These notes report only estimates from a machine-learned model of what the named methods would give, not calculations or measurements. Some random noise has been added.

ML-estimated HSE06 predicts the Eb (> 0 is attractive) for neutral pair from neutral constituents for Coᵢ-Naᵢ in AlAs to be about 1.1 eV.
For the Se-Fe pair (Se$_{\mathrm{O}}$–Fe$_{\mathrm{i}}$) in o-HfO$_2$ (Pca2$_1$), we find the ML-estimated HSE06 pair binding energy (neutral defects, > 0 is attractive) to be 0.44 eV.
Entry for Sb on O's site next to Se on O's site in α-quartz SiO2 (P3221): ML-estimated HSE06 binding energy (positive if they attract) (between neutral defects) = about -0.1 eV.
This section concerns a Br–Re defect pair (Br_O–Re_Mg) in B1 MgO, whose complex binding energy (neutral pair from neutral constituents, energy released on pairing) in ML-estimated HSE06 is 1.60 eV.
Here the binding energy (positive if they attract) (between neutral defects) for a defect pair of a hydrogen interstitial and a lithium interstitial (H_i–Li_i) in 2H-tungsten disulfide (P63/mmc) is given by ML-estimated HSE06 as 1.1 eV.
Within the ML-estimated HSE06 approximation, the association energy (neutral pair from neutral constituents, energy released on pairing) for a v_O-Cl_i pair in tetragonal SrTiO3 (I4/mcm, no. 140) takes the value about 6.86 eV.
The value we adopt for the ML-estimated HSE06 binding energy (positive if they attract) (between neutral defects) of Bi on O's site next to C on O's site in HfZrO4 (Pc, an ordered alloy) is 1.9 eV.
What does ML-estimated HSE06 give for the binding energy for neutral defects (> 0 is attractive) of P on Si's site next to interstitial Pd in ZrSiO4 (I41/amd)? 1.0 eV.
System: a vacancy of O next to interstitial Ag in rutile GeO2 (P42/mnm); functional: ML-estimated HSE06; Eb (neutral defects, energy cost of separating the pair): 3.15 eV.
The ML-estimated HSE06 E_bind (isolated defects minus complex) for neutral defects for a complex of a N-on-O substitution and an interstitial S atom in rutile TiO2 is about 1.41 eV.
The complex binding energy (neutral pair from neutral constituents, energy released on pairing) for a complex of a Zn vacancy and a vanadium interstitial in IGZO (P2/m, ordered alloy), according to ML-estimated HSE06, is 8.49 eV.
When a complex of a Te dopant on a S site and a native S interstitial (Te$_{\mathrm{S}}$–S$_{\mathrm{i}}$) in molybdenite (molybdenum disulfide) (P6$_{3}$/mmc, hexagonal) is treated with ML-estimated HSE06, the binding energy of the complex (positive means attraction) for neutral pair from neutral constituents is -0.1 eV.
The value we adopt for the ML-estimated HSE06 binding energy (energy released on pairing) for neutral defects of the Pd_Si-B_Si associate in 3C-SiC (#216) is 0.9 eV.
The value we adopt for the ML-estimated HSE06 binding energy (positive if they attract) (between neutral defects) of a complex of an O-site vacancy and C substituting for O in rutile SnO₂ (P4₂/mnm) is 1.3 eV.
